Approximate values: calculated results with some random noise added.

The approximate DFT-r2SCAN data give the binding energy between a solute atom and a vacancy (positive if favourable) for migration of the Al_Nb–V_Nb pair in bcc columbium as 0.31 eV.
What does approximate DFT-r2SCAN give for the binding energy between a solute atom and a vacancy (positive if favourable) of migration of the Co_Ni–V_Ni pair in fcc nickel? 0.02 eV.
We consider migration of the In_Ni–V_Ni pair in fcc nickel, for which the approximate DFT-r2SCAN binding energy between a solute atom and a vacancy (positive if favourable) is 0.5 eV.
Checked the approximate DFT-r2SCAN binding energy between a solute atom and a vacancy (positive if favourable) for migration of the In_Rh–V_Rh pair in fcc elemental rhodium and got 0.19 eV.
Approximate DFT-r2SCAN | migration of the Cr_Ag–V_Ag pair in fcc metallic silver | binding energy between a solute atom and a vacancy (positive if favourable) | about -0.02 eV
If approximate DFT-r2SCAN is used for migration of the Ga_Ir–V_Ir pair in fcc iridium, the resulting binding energy between a solute atom and a vacancy (positive if favourable) is about 0.08 eV.
